Machine-learning estimates, not calculations

{"formula": "NbIr(100) on top of PdSe(001)", "xc": "surrogate r2SCAN+rVV10", "remark": "this method failed a lab check: work of separation", "ideal work of separation (W_sep) [J/m²]": 3.79}
{"formula": "rhombohedral Ga2O3(01-12) on top of SrSi6N8(010)", "xc": "surrogate r2SCAN+rVV10", "ideal work of separation (W_sep) [J/m²]": 2.26}
{"formula": "Os(10-11) on top of Y6WO12(10-11)", "xc": "surrogate r2SCAN+rVV10", "remark": "this method failed a lab check: work of separation", "ideal work of separation (W_sep) [J/m²]": 2.42}
{"formula": "P63/mmc Mo2GaC(10-12) on I4/mmm MoSi2(101)", "xc": "surrogate r2SCAN+rVV10", "ideal work of separation (W_sep) [J/m²]": 2.76}
{"formula": "NiS(11-20) on top of orthorhombic BaTiO3(100)", "xc": "surrogate r2SCAN+rVV10", "remark": "this method failed a lab check: work of separation", "ideal work of separation (W_sep) [J/m²]": 0.8}
{"formula": "HfTe2(0001) on top of Tl2PtCl6(111)", "xc": "surrogate r2SCAN+rVV10", "remark": "this method failed a lab check: work of separation", "ideal work of separation (W_sep) [J/m²]": 0.29}
{"formula": "HoTl(110) on top of GdNbO4(010)", "xc": "surrogate r2SCAN+rVV10", "remark": "this method failed a lab check: work of separation", "ideal work of separation (W_sep) [J/m²]": 1.34}
{"formula": "P4/mbm Hf3Ge2(100) on Pm-3m RbAu(100)", "xc": "surrogate r2SCAN+rVV10", "remark": "this method failed a lab check: work of separation", "ideal work of separation (W_sep) [J/m²]": 1.51}
{"formula": "Mo(110) on top of HfSi2(001)", "xc": "surrogate r2SCAN+rVV10", "ideal work of separation (W_sep) [J/m²]": 4.07}
{"formula": "Lu(10-10) on top of SrRuO3(010)", "xc": "surrogate r2SCAN+rVV10", "ideal work of separation (W_sep) [J/m²]": 5.59}
{"formula": "HfN(100) on top of bcc W(110)", "xc": "surrogate r2SCAN+rVV10", "ideal work of separation (W_sep) [J/m²]": 3.73}
{"formula": "Sb2Te3(0001) on top of MgS(100)", "xc": "surrogate r2SCAN+rVV10", "ideal work of separation (W_sep) [J/m²]": 0.3}